Estimated by a model fitted to DFT

- rhombohedral CaGa₂As₂(101̄4) on a trigonal CaCd₂Sb₂(0001) substrate: ML-r2SCAN+rVV10 W_sep 0.89 J/m2
- I4/mcm CuAl2(101) on P2/c MgWO4(010): ML-r2SCAN+rVV10 (remark: this method failed a lab check: work of separation) W_sep 0.75 J/m2
- Fm-3m Ar(100) on Pa-3 PtP2(100): ML-r2SCAN+rVV10 W_sep 0.14 J/m2
- P213 CoSi(110) on Fd-3m LiZn(100): ML-r2SCAN+rVV10 W_sep 2.35 J/m2
- TaSi₂(0001) with a Hf(0001) overlayer: ML-r2SCAN+rVV10 (remark: this method has passed no lab check, and failed one on pairs that react) W_sep 4.51 J/m2
- I4/mmm TiAl3(001) on I4/mmm HfH2(101): ML-r2SCAN+rVV10 W_sep 2.95 J/m2
- body-centered tetragonal In(001) on an orthorhombic SrGd₂O₄(001) substrate: ML-r2SCAN+rVV10 (remark: this method failed a lab check: work of separation) W_sep 0.76 J/m2
- SrO-ended SrTiO₃(001) with a Ni(111) overlayer: ML-r2SCAN+rVV10 (remark: this method failed a lab check: a work of adhesion's change between two substrates) W_sep 1.09 J/m2
- tetragonal Ni₂B(211) on a tetragonal Pt₃Ge(211) substrate: ML-r2SCAN+rVV10 W_sep 3.7 J/m2
- cubic LaNi₂(100) on a cubic ZrRu(100) substrate: ML-r2SCAN+rVV10 W_sep 3.53 J/m2
- α-V₃S(100) on a cubic TaC(100) substrate: ML-r2SCAN+rVV10 W_sep 2.93 J/m2
- monoclinic Ni₃Sn₄(100) on a hexagonal Pt₂Si₃(0001) substrate: ML-r2SCAN+rVV10 W_sep 2.78 J/m2
- triclinic Fe₃Al₂Si₃(001) on a cubic KBr(100) substrate: ML-r2SCAN+rVV10 W_sep 0.53 J/m2
- hexagonal V₂AlC(0001) on a columbite CaNb₂O₆(100) substrate: ML-r2SCAN+rVV10 (remark: this method failed a lab check: work of separation) W_sep 0.45 J/m2
- bcc Li(111) on a hexagonal Tm(0001) substrate: ML-r2SCAN+rVV10 W_sep 1.53 J/m2
- hexagonal C(0001) on a CsCl-type NdHg(111) substrate: ML-r2SCAN+rVV10 W_sep 0.68 J/m2